ML-r2SCAN+rVV10 with HSE06 band edges predicts that P-3m1 ZrTe2(0001) on Pbcm HgF(001) (remark: this method failed a lab check) has an Ec − EF at the interface of 0.97 eV. ML-r2SCAN gives LaHg5Bi intermetallic in P4/mmm a plasma energy of 4.93 eV. ML-r2SCAN, quasi-harmonic to first order gives Ta2CN in R-3m a direction-averaged linear expansion coefficient αL(300 K) computed with the r2SCAN functional of 6.2 ppm/K. ML-r2SCAN+U and HSE06 predicts that silver zinc manganese oxide (Ag2ZnMnO4) in P2/m has a static dielectric constant κ of 11.9.